Estimates, from a fitted model

Columns: ML-estimated compression modulus [GPa]; ML-estimated heat of formation [eV per atom]; ML-estimated Young's modulus [GPa]
Li₁₆Ta₂N₈O is 79, -1.0, 142
Cd2Mo3N is 180, -0.06, 209
BaH₂SO₅ [#15] is 42, -2.0, 43.7
KGa₅H₄O₁₀ is 90, -1.9, 127
NbPO₄ is 60, -2.7, 113
B₄N [#166] is 220, -0.45, 494
Ta₀.₁Nb₀.₉CuO₃ is 59, -2.2, 77
Zn₀.₆₆Fe₀.₃₄Se is 55, -0.66, 65